Neural-network predictions for real and hypothetical materials (not calculations):

| compound | symmetry | system | theory | remark | result |
|---|---|---|---|---|---|
| CaY3Te3Cl2 | P3m1 | - | ML-r²SCAN+rVV10 | - | bulk elastic modulus 38 GPa |
| Ti2SnSi3 | C2221 | - | ML-DFT-r2SCAN | - | bulk elastic modulus 128 GPa |
| CaTiGeO5 | C2/c | Nb on Ti's site | ML-DD-RSH-CAM | further charges may be stable | donor level (+1/0) above Ev 4.7 eV |
| Sr5Si2As6 | Pbam | (110) surface, from the bulk band edges | ML-DFT-HSE06 | - | ionisation energy 2.2 eV |